These notes report only estimates from a machine-learned model of what the named methods would give, not calculations or measurements. Some random noise has been added.

Going by estimated r²SCAN, the interfacial segregation energy for the Zr₀.₉Y₀.₁O₁.₉₅/silicon(001) heterointerface hosting one ruthenium atom in an interstitial position (remark: an idealized interface; a learned potential made the glass) should be about -0.18 eV.
At the estimated r²SCAN level, the segregation energy (negative when the best interface site is more stable than a site inside the semiconductor) for a single iron interstitial at the silicon(001) face beneath a layer of HfZn₂ (relaxed from COD 7221109) (remark: an idealized interface) is -2.4 eV.
Result for interstitial manganese at the boundary between Si₃Ge(001) and a film of yttrium zirconate (remark: an idealized interface; a learned potential made the glass), estimated r²SCAN level, bulk-to-interface segregation energy: 0.0 eV.
As for zinc substituting for Si placed at the Ta₂AlC (MAX phase)-on-silicon(001) interface (remark: an idealized interface), the energy of segregation (dopant at the optimal interface site minus dopant in the semiconductor) with estimated r²SCAN comes out at -2.0 eV.
Note on indium on a host lattice site in the interfacial region of Hf₅Ge₃ (Mn5Si3 type)/silicon(110) (remark: an idealized interface): segregation energy (negative when the best interface site is more stable than a site inside the semiconductor) with estimated r²SCAN is -1.63 eV.
According to estimated r²SCAN, the segregation energy per atom (most stable interface position minus a position inside the semiconductor) for phosphorus occupying one Si site at the boundary between silicon(110) and a film of yttrium (remark: an idealized interface) equals about -1.1 eV.
For Cu₃Se₂ (relaxed from COD 9009856) on silicon(001) with an interstitial copper atom at the interface (remark: an idealized interface), the dopant segregation energy (positive if the dopant prefers the semiconductor interior to every interface site) at the estimated r²SCAN level of theory is -1.14 eV.
Note on fluorine at an interstitial site at the interface of tantalum digermanide on silicon(110) (remark: an idealized interface): interfacial segregation energy with estimated r²SCAN is -1.7 eV.
The predicted bulk-to-interface segregation energy for an interface between erbium monosilicide (CrB type) and silicon(110) containing an extra platinum atom between lattice sites (remark: an idealized interface), using estimated r²SCAN, is about -1.5 eV.
Estimated r²SCAN puts the segregation energy (final minus initial energy as the dopant leaves the semiconductor interior for the best interface site) for substitutional selenium on the Si site at the plane of contact between Lu₅Si₃ and silicon(001) (remark: an idealized interface) at -3.33 eV.
For reference, the estimated r²SCAN interface segregation energy (lowest-energy interface site minus semiconductor bulk site) for gallium on the Si sublattice at the buried interface of tungsten (bcc)-covered SiGe(110) (remark: an idealized interface) is -0.5 eV.
For reference, the estimated r²SCAN segregation energy (negative when the best interface site is more stable than a site inside the semiconductor) for substitutional indium at the interface of tungsten on SiGe(001) (remark: an idealized interface) is about -0.49 eV.
Applied to the S_i defect at the boundary between silicon(111) and a film of chromium (bcc) (remark: an idealized interface), estimated r²SCAN gives the segregation energy per atom (most stable interface position minus a position inside the semiconductor) as about -2.0 eV.
The segregation energy (best interface site versus semiconductor bulk, negative values favour pile-up) obtained with estimated r²SCAN for the hafnium interstitial at an interface site in the V₃Sn (relaxed from COD 1540204)/silicon(110) stack (remark: an idealized interface) is -3.2 eV.
Estimated r²SCAN predicts the segregation energy (negative when the best interface site is more stable than a site inside the semiconductor) for the Ti₂In₅/silicon(001) heterointerface hosting interstitial boron (remark: an idealized interface) to be -3.8 eV.
Within estimated r²SCAN, the segregation energy (dopant energy at the best interface site minus that inside the semiconductor) for an interface between tungsten digermanide and silicon(111) containing one beryllium atom in place of a host Si atom (remark: an idealized interface) comes to about -1.9 eV.
Estimated r²SCAN best-site segregation energy for one tantalum atom in an interstitial position located at the silicon(110)/rhodium silicide boundary (remark: an idealized interface): about -2.8 eV.
In estimated r²SCAN, the segregation energy (dopant energy at the best interface site minus that inside the semiconductor) associated with a single fluorine interstitial sitting between the alpha-FeSi₂ film and the germanium(001) surface (remark: an idealized interface) is -2.3 eV.
